Q: What does ML-r2SCAN+rVV10 give for In38As33 (P-4m2)?
A: The estimated electronic band gap is 0.0 eV.

Task: estimate the ML-r2SCAN+rVV10 result for CrSb(10-10) [P63/mmc] on top of Ru(10-11) [P63/mmc], lattice match 3 (remark: this method failed a lab check).
Answer: work of separation 3.3 J/m2